Surrogate-model predictions

monoclinic HfO2 (P2_1/c), Hf-Zr pair (Hf_O–Zr_Hf); surrogate hybrid DFT (HSE06) (remark: shallow levels aren't counted); transition level above valence band (-2/-3): 5.66 eV